Surrogate-model predictions

| Formula | Theory | Remark | Result |
|---|---|---|---|
| film of TaB$_2$(0001) [P6/mmm] on Li$_3$P(0001) [P6$_3$/mmc] | surrogate r2SCAN+rVV10 | this method failed a lab check: work of separation | work of interfacial separation 1.8 J/m2 |
| film of TbHg(110) [Pm$\bar{3}$m] on NbRuSb(100) [F$\bar{4}$3m] | surrogate r2SCAN+rVV10 | this method failed a lab check: work of separation | work of interfacial separation 2.5 J/m2 |
| Fm-3m TiN(100) on Fd-3m Pd13Te3(100) | surrogate r2SCAN+rVV10 | - | work of interfacial separation 2.1 J/m2 |
| film of HfGe$_2$(010) [Cmcm] on TmTl(111) [Pm$\bar{3}$m] | surrogate r2SCAN+rVV10 | - | work of interfacial separation 2.3 J/m2 |
| film of Co$_2$AlSi$_2$(11$\bar{2}$0) [P$\bar{3}$m1] on PbTe(100) [Fm$\bar{3}$m] | surrogate r2SCAN+rVV10 | this method failed a lab check: work of separation | work of interfacial separation 1.1 J/m2 |
| film of Co$_2$B(101) [I4/mcm] on PrPt$_2$(110) [Fd$\bar{3}$m] | surrogate r2SCAN+rVV10 | - | work of interfacial separation 3.5 J/m2 |
| film of MnGa(001) [P4/mmm] on ScN(100) [Fm$\bar{3}$m] | surrogate r2SCAN+rVV10 | this method failed a lab check: work of separation | work of interfacial separation 2.1 J/m2 |
| film of Rh(110) [Fm$\bar{3}$m] on PbTi$_3$O$_7$(100) [P2$_1$/m] | surrogate r2SCAN+rVV10 | this method failed a lab check: work of separation | work of interfacial separation 1.4 J/m2 |
| film of SrAl$_4$O$_7$(100) [C2/c] on CoF$_2$(101) [P4$_2$/mnm] | surrogate r2SCAN+rVV10 | - | work of interfacial separation 1.1 J/m2 |
| film of Ir(110) [Fm$\bar{3}$m] on GaN(110) [F$\bar{4}$3m] | surrogate r2SCAN+rVV10 | this method failed a lab check: work of separation | work of interfacial separation 2.9 J/m2 |
| film of Ir$_2$P(110) [Fm$\bar{3}$m] on HfC(100) [Fm$\bar{3}$m] | surrogate r2SCAN+rVV10 | - | work of interfacial separation 2.7 J/m2 |
| film of PdCoO$_2$(01$\bar{1}$5) [R$\bar{3}$m] on Nb$_{21}$S$_8$(110) [I4/m] | surrogate r2SCAN+rVV10 | - | work of interfacial separation 4.3 J/m2 |
| film of Tc(0001) [P6$_3$/mmc] on TiSi$_2$(010) [Fddd] | surrogate r2SCAN+rVV10 | - | work of interfacial separation 4.4 J/m2 |
| film of Ta(110) [Im$\bar{3}$m] on LuPO$_4$(110) [I4$_1$/amd] | surrogate r2SCAN+rVV10 | this method failed a lab check: work of separation | work of interfacial separation 1.4 J/m2 |
| film of Cr(100) [Im$\bar{3}$m] on LiZnN(110) [F$\bar{4}$3m] | surrogate r2SCAN+rVV10 | this method failed a lab check: work of separation | work of interfacial separation 2.4 J/m2 |
| film of V$_3$Sn(111) [Pm$\bar{3}$n] on V$_3$Ge(111) [Pm$\bar{3}$n] | surrogate r2SCAN+rVV10 | - | work of interfacial separation 5.5 J/m2 |
| Fd-3m Bi2Ru2O7(110) on Cmcm CaSO4(010) | surrogate r2SCAN+rVV10 | this method failed a lab check: work of separation | work of interfacial separation 0.5 J/m2 |
| film of Ti(0001) on corundum-structured Al$_2$O$_3$(0001) | surrogate r2SCAN+rVV10 | this method failed a lab check: a work of adhesion's change between two substrates | work of separation (WoS) 2.1 J/m2 |
| film of Zr(0001) on Mo$_2$C(101) | surrogate r2SCAN+rVV10 | this method has passed no lab check, and failed one on pairs that react | work of separation (WoS) 4.6 J/m2 |
| Fd-3m ZrW2(100) on P63/mmc PtSb(10-10) | surrogate r2SCAN+rVV10 | - | work of interfacial separation 3.5 J/m2 |
| film of HoTl(111) [Pm$\bar{3}$m] on RuTe$_2$(111) [Pa$\bar{3}$] | surrogate r2SCAN+rVV10 | this method failed a lab check: work of separation | work of interfacial separation 2.6 J/m2 |
| film of Nb$_3$Sn(100) [Pm$\bar{3}$n] on Ta(110) [Im$\bar{3}$m] | surrogate r2SCAN+rVV10 | - | work of interfacial separation 4.2 J/m2 |
| film of C(0001) [P6$_3$/mmc] on OsAs$_2$(010) [Pnnm] | surrogate r2SCAN+rVV10 | this method failed a lab check: work of separation | work of interfacial separation 0.4 J/m2 |
| film of YP(100) [Fm$\bar{3}$m] on ScPtSb(100) [F$\bar{4}$3m] | surrogate r2SCAN+rVV10 | this method failed a lab check: work of separation | work of interfacial separation 1.3 J/m2 |
| Fd-3m YIr2(111) on Pm-3m SrTiO3(100) | surrogate r2SCAN+rVV10 | this method failed a lab check: work of separation | work of interfacial separation 2.3 J/m2 |
| Fddd TiSi2(001) on R-3m GaGeTe(0001) | surrogate r2SCAN+rVV10 | this method failed a lab check: work of separation | work of interfacial separation 0.6 J/m2 |
| C2/m NbSb2(001) on Pm-3n W(100) | surrogate r2SCAN+rVV10 | - | work of interfacial separation 4.3 J/m2 |
| Pnma Ni2Ge(100) on R-3m SrCeN2(10-14) | surrogate r2SCAN+rVV10 | this method failed a lab check: work of separation | work of interfacial separation 2.4 J/m2 |
| Im-3m Cs(110) on Pnma ZrPtGe(001) | surrogate r2SCAN+rVV10 | - | work of interfacial separation 1.1 J/m2 |
| film of NdHg(110) [Pm$\bar{3}$m] on Cr$_3$C$_2$(100) [Pnma] | surrogate r2SCAN+rVV10 | - | work of interfacial separation 3.2 J/m2 |
| film of HfH$_2$(101) [I4/mmm] on Ir(111) [Fm$\bar{3}$m] | surrogate r2SCAN+rVV10 | - | work of interfacial separation 4.1 J/m2 |
| P4/nmm PaAs2(001) on P63/mmc InGaO3(0001) | surrogate r2SCAN+rVV10 | this method failed a lab check: work of separation | work of interfacial separation 1.8 J/m2 |